These calculated values have been blurred a little, so none is exact.

The approximate r2SCAN result for the upper bound on the migration barrier (in all three dimensions) of In interstitial migration in YOF (yttrium oxyfluoride) (No. 166, rhombohedral, charge state +1) is 2.69 eV.
We consider In interstitial migration in GeO2 (germanium dioxide) (No. 136, rutile, charge state +3) (remark: In r2SCAN a form with the displaced host atom further from the guest, or the host further rearranged, lies up to 0.5 eV below the lowest compact form), for which the approximate r2SCAN upper bound on the migration barrier (in all three dimensions) is about 1.6 eV.
Evaluating the upper bound on the migration barrier (in all three dimensions) for Ca interstitial migration in LaAlO3 (lanthanum aluminate) (No. 167, rhombohedral, charge state +2) with approximate r2SCAN gives about 1.28 eV.
As for In interstitial migration in La2O3 (lanthanum oxide) (No. 164, hexagonal, charge state +1), the upper bound on the migration barrier (in all three dimensions) with approximate r2SCAN comes out at about 1.9 eV.
Entry for In migration by the interstitial mechanism in ZrO2 (P21/c, monoclinic, charge +3): approximate r2SCAN upper bound on the migration barrier (in all three dimensions) = 2.03 eV.
For the upper bound on the migration barrier (in all three dimensions) for S interstitial migration in MgO (magnesium oxide) (charge state +2), the approximate r2SCAN value is about 0.09 eV.
The approximate r2SCAN result for the upper bound on the migration barrier (in all three dimensions) of Ga-vacancy-assisted migration of Ga-site Y in GaN (gallium nitride) (charge state -3) is about 2.4 eV.
The approximate r2SCAN value of the upper bound on the migration barrier (in all three dimensions) for La migration by the vacancy mechanism in ZrO2 (P21/c, monoclinic, on Zr's site, paired with a vacancy of Zr, charge -5) is about 4.41 eV.
In this work, the upper bound on the migration barrier (in all three dimensions) for Al-vacancy-assisted migration of Al-site Ga in Al2O3 (alumina) (No. 12, θ-phase, charge state -3) at the approximate r2SCAN level is about 2.75 eV.
Density functional theory with approximate r2SCAN puts the upper bound on the migration barrier (in all three dimensions) for Mo interstitial migration in GaN (gallium nitride) (charge state +2, unpaired electrons: 2) at about 1.56 eV.
The short answer is that the approximate r2SCAN upper bound on the migration barrier (in all three dimensions) for vanadium interstitial migration in TiO2 (titanium dioxide) (No. 136, rutile, charge state +5) (remark: In r2SCAN a form with the displaced host atom further from the guest, or the host further rearranged, lies up to 0.3 eV below the lowest compact form) is about 0.92 eV.
For the upper bound on the migration barrier (in all three dimensions) of Fe interstitial migration in ordered In0.5Ga0.5As (No. 115, ordered zinc-blende, charge state +1, unpaired electrons: 3) (remark: The search reached its limit of time before it had tried every likely hop, so a lower path is likelier than usual), approximate r2SCAN yields about 0.50 eV.
The entry for Hf interstitial migration in BeO (beryllium oxide) (No. 186, wurtzite, charge state +2) records the approximate r2SCAN upper bound on the migration barrier (in all three dimensions) as about 2.5 eV.
Method: approximate r2SCAN; property: upper bound on the migration barrier (in all three dimensions); structure: Ti interstitial migration in ZrO2 (zirconia) (No. 14, monoclinic, charge state +2) (remark: If the spin changes on the way, to 2 unpaired electrons, the barrier in HSE06 could be as low as 2.35 eV); value: 2.31 eV.
Approximate r2SCAN puts the upper bound on the migration barrier (in all three dimensions) for Zn interstitial migration in SiC (silicon carbide) (No. 186, 4H, charge state 0) at 1.61 eV.
For S migration by the vacancy mechanism in LiTaO3 (R3c, rhombohedral, on O's site, paired with a vacancy of O, charge +2) (remark: The lowest form's or the saddle's largest moves, in the smaller cell and then in HSE06, add up to over 0.8 Å, so HSE06's value is less sure), the upper bound on the migration barrier (in all three dimensions) expected from approximate r2SCAN is 1.71 eV.
As for Si interstitial migration in YOF (yttrium oxyfluoride) (No. 166, rhombohedral, charge state +4) (remark: In r2SCAN a form with the displaced host atom further from the guest, or the host further rearranged, lies up to 0.3 eV below the lowest compact form; In r2SCAN the search met a form with two or more host atoms on other elements' sites, 2.6 eV under the path's top; The r2SCAN search in 96 sites also met a path whose top is at only about 1.6 eV; The lowest form's or the saddle's largest moves, in the smaller cell and then in HSE06, add up to over 0.8 Å, so HSE06's value is less sure), the upper bound on the migration barrier (in all three dimensions) with approximate r2SCAN comes out at 4.42 eV.
